Estimates, from a fitted model

ML-estimated linear thermal expansion coefficient [10⁻⁶/K]
NiPtO₃, 7.9
NaCrCoO₅, 17.2
SrHo₂C₆, 12.3
Al₂Mn₃Hf₀.₂Si₂.₈O₁₂, 6.3
Cd₂Ga₂O₇, 8.5
Cu₂IrO₄, 6.5
Ge₀.₉₄₅₈Si₀.₀₄₉₈Te, 14.7
Ga6Si5, 10.8